# Neural-network predictions for real and hypothetical materials (not simulated directly)

When a bromine vacancy defect in TlK3Br4 [I4/mmm, No. 139] (defect formation energy minimized over growth conditions) is calculated with ML-r²SCAN+rVV10 with HSE06 band edges (remark: further charges may be stable), the midgap formation energy is 1.0 eV.

When an oxygen vacancy defect in IrAsO [P213, No. 198] (defect formation energy minimized over growth conditions) is calculated with ML-r²SCAN with HSE06 band edges (remark: further charges may be stable), the midgap formation energy is 1.5 eV.

When fluorine replacing tellurium in CdCu2SiTe2Se2 [Fmm2, No. 42] (defect formation energy minimized over growth conditions) is calculated with ML-r²SCAN+rVV10 with HSE06 band edges (remark: further charges may be stable), the midgap formation energy is 1.5 eV.

We ran ML-r²SCAN with HSE06 band edges on holmium replacing yttrium in X1 phase Y2SiO5 (defect formation energy minimized over growth conditions) (remark: further charges may be stable) and found that its midgap formation energy is 0.1 eV.

We ran ML-r²SCAN with HSE06 band edges on a hydrogen interstitial in Ca3SiO [Imma, No. 74] (defect formation energy minimized over growth conditions) (remark: further charges may be stable) and found that its midgap formation energy is 1.1 eV.

We ran an ML model of the study of a defect (r²SCAN, against HSE06's band edges) on arsenic replacing phosphorus in AlCa3Na3P4 [P63mc, No. 186] (remark: further charges may be stable) and found that its defect formation energy at mid-gap under the most favorable growth conditions is 0.1 eV.

We ran ML-r²SCAN with HSE06 band edges on Be vacancy in MgBe7Si4Sn4P16 [P21/m] (in the growth that favours it most) (remark: further charges may be stable) and found that its midgap formation energy is 1.8 eV.

We ran an ML model of the study of a defect (r²SCAN+rVV10, against HSE06's band edges) on a hydrogen interstitial in ordered GaSb0.75As0.25 [P-43m, No. 215] (remark: further charges may be stable) and found that its defect formation energy at mid-gap under the most favorable growth conditions is 1.9 eV.

We ran ML-r²SCAN with HSE06 band edges on arsenic replacing tellurium in FeTe2 [Pnnm, No. 58] (defect formation energy minimized over growth conditions) (remark: further charges may be stable) and found that its midgap formation energy is 0.3 eV.

We ran ML-r²SCAN with HSE06 band edges on P on S's site in BaBiBS4 [C2/m] (in the growth that favours it most) (remark: further charges may be stable) and found that its midgap formation energy is 1.7 eV.

We ran ML-r²SCAN with HSE06 band edges on S on P's site in Zn7P10 [Fdd2] (in the growth that favours it most) (remark: further charges may be stable) and found that its midgap formation energy is 0.4 eV.

When magnesium replacing indium in ordered In0.5Al0.5N [Pmc21, No. 26] is calculated with an ML model of the study of a defect (r²SCAN, against HSE06's band edges) (remark: further charges may be stable), the defect formation energy at mid-gap under the most favorable growth conditions is 0.8 eV.

We ran ML-r²SCAN with HSE06 band edges on interstitial aluminum in AlZnKS3 [Cc, No. 9] (defect formation energy minimized over growth conditions) (remark: further charges may be stable) and found that its midgap formation energy is 2.7 eV.

When interstitial H in HgBe7Te8 [P1] is calculated with an ML model of the study of a defect (r²SCAN, against HSE06's band edges) (remark: further charges may be stable), the defect formation energy at mid-gap under the most favorable growth conditions is 1.6 eV.

When a lithium interstitial in ordered Mg0.75Zn0.25O [Cm, No. 8] is calculated with an ML model of the study of a defect (r²SCAN, against HSE06's band edges) (remark: further charges may be stable), the defect formation energy at mid-gap under the most favorable growth conditions is 0.1 eV.

When interstitial O in AgYO2 [R-3m] (in the growth that favours it most) is calculated with ML-r²SCAN with HSE06 band edges (remark: further charges may be stable), the midgap formation energy is 1.4 eV.

We ran ML-r²SCAN+rVV10 with HSE06 band edges on arsenic replacing sulfur in BaS2 [C2/c, No. 15] (defect formation energy minimized over growth conditions) (remark: further charges may be stable) and found that its midgap formation energy is 2.4 eV.

We ran ML-r²SCAN+rVV10 with HSE06 band edges on gadolinium replacing magnesium in BiMgBa2Sb [Cmc21, No. 36] (defect formation energy minimized over growth conditions) (remark: further charges may be stable) and found that its midgap formation energy is 0.6 eV.

We ran ML-r²SCAN with HSE06 band edges on molybdenum on the zinc site in double perovskite MoZnSr2O6 [I4/m, No. 87] (defect formation energy minimized over growth conditions) (remark: further charges may be stable) and found that its midgap formation energy is -2.7 eV.

We ran ML-r²SCAN+rVV10 with HSE06 band edges on nitrogen replacing sulfur in BiS2 [C2/m, No. 12] (defect formation energy minimized over growth conditions) (remark: further charges may be stable) and found that its midgap formation energy is 3.4 eV.

We ran ML-r²SCAN with HSE06 band edges on Tl on P's site in TlAg7(P2O7)4 [P1] (in the growth that favours it most) (remark: further charges may be stable) and found that its midgap formation energy is 3.6 eV.

When S on O's site in KSc3O5 [P-1] (in the growth that favours it most) is calculated with ML-r²SCAN with HSE06 band edges (remark: further charges may be stable), the midgap formation energy is 1.7 eV.

We ran an ML model of the study of a defect (r²SCAN, against HSE06's band edges, with one trapped carrier's self-interaction removed) on iron replacing silicon in SiC [P63mc, No. 186] (remark: further charges may be stable) and found that its defect formation energy at mid-gap under the most favorable growth conditions is 3.3 eV.

We ran ML-r²SCAN with HSE06 band edges on aluminum replacing tin in SnZnF6 [R-3, No. 148] (defect formation energy minimized over growth conditions) (remark: further charges may be stable) and found that its midgap formation energy is 0.4 eV.